Approximate values from a learned model for possibly hypothetical materials

OsAsSe (space group P2_1/c) was studied in ML-r²SCAN and r²SCAN+rVV10, where its electronic permittivity equals 16.

ReC4O4Br (space group Immm) was studied in ML-r²SCAN+rVV10, where its estimated band gap equals 2.8 eV.

Within ML-r²SCANh, Sc3B5O10H2 (space group Fdd2) is found to have a static dielectric constant of 10.

P63mc ZnO(10-10) on Pmc21 AlInN2(010) [wurtzite (10-10)] was studied in ML-r²SCAN+rVV10 with HSE06 band edges, where its valence offset (film less substrate) equals -0.7 eV.

Within ML-r²SCAN+rVV10, amorphous B68Co19Zr10Si3 oxide (remark: a learned potential made the glass) is found to have a formation energy of -2.5 eV/atom.

Cr2ScLiO8 (space group I-4m2) was studied in ML-DFT-r2SCAN, where its mean electron effective mass equals 1.2 electron masses.

a (100)-oriented Ga2Sb5IrO12 surface (space group P-1) was studied in ML-RPBE, where its adsorption energy of H by RPBE equals 0.4 eV.

a (0001)-oriented NiAl4 surface (space group R-3m) was studied in ML-DFT-r2SCAN, where its adsorption energy of O by r2SCAN equals -1.8 eV.

Within an ML model of the study of adsorption in HSE06 (starting from r²SCAN's structures), a (110)-oriented HfSr2O4 surface (space group I4/mmm) is found to have an adsorption energy of H by HSE06 of 0.6 eV.

Ir on the As site (IrAs) in PbBAsO5 (space group P3_1) (at the allowed chemical potentials that minimize its formation energy) was studied in ML-r²SCAN with HSE06 band edges (remark: further charges may be stable), where its formation energy with Fermi level in mid gap equals 1.8 eV.

Within ML-r²SCAN with HSE06 band edges, a Si interstitial (Si_i) in BeSi2As2 (space group I-4m2) (remark: further charges may be stable) is found to have a transition level above valence band (0/-1) of 1.2 eV.

Within ML-DFT-r2SCAN, SmCaGe4N7 (space group P6_3mc) is found to have an electronic permittivity of 5.5.